Machine-learning estimates, not calculations

Q: What does estimated HSE06 give for substitutional W on the Hf site directly beside the C_O substitutional defect in monoclinic HfO2 (remark: shallow levels aren't counted)?
A: The transition level above valence band (0/-1) is 3.77 eV.

Q: What does estimated HSE06 give for substitutional germanium on the carbon sublattice paired with a vacancy on the carbon site in 4H-SiC [P63mc] (remark: shallow levels aren't counted)?
A: The -1/-2 thermodynamic level (from VBM) is 2.73 eV.

Q: What does ML-HSE06 give for Al substituting for N next to one Si atom in place of a host Al atom in wurtzite AlN (remark: shallow levels aren't counted)?
A: The transition level above valence band (+2/+1) is 2.31 eV.

Q: What does surrogate HSE06 give for K at an interstitial site adjacent to P at a site normally held by Si in α-quartz SiO2 [P3221] (remark: shallow levels aren't counted)?
A: The position of the 0/-2 level above the VBM is 7.41 eV.

Task: estimate the ML-estimated HSE06 result for a single Fe atom replacing Ga as a nearest neighbour of the Si-on-Ga substitution in β-Ga2O3 [C2/m] (remark: shallow levels aren't counted).
Answer: ε(+1/0) − E_V 3.34 eV

Q: What does ML-HSE06 give for N on C's site next to interstitial Cu in diamond (C) (remark: shallow levels aren't counted)?
A: The transition level for 0/-1 relative to the VBM is 5.1 eV.

Task: estimate the ML-HSE06 result for a C interstitial paired with a K interstitial in α-Al2O3 (remark: shallow levels aren't counted).
Answer: transition level for +1/0 relative to the VBM 4.67 eV

Task: estimate the ML-HSE06 result for a complex of interstitial Cr and C on the O sublattice at nearest-neighbour separation in HfZrO4 [Pc] (an ordered alloy) (remark: shallow levels aren't counted).
Answer: +8/+6 ionization level above the VBM 2.1 eV

Q: What does ML-HSE06 give for the S_O-V_O complex in sinoite (Si2N2O) (remark: shallow levels aren't counted)?
A: The ε(0/-1) referenced to the valence band edge is 5.5 eV.

Task: estimate the ML-HSE06 result for a single B vacancy in the first coordination shell of Cu at an interstitial site in cubic BN (remark: shallow levels aren't counted).
Answer: transition level above valence band (0/-1) 2.23 eV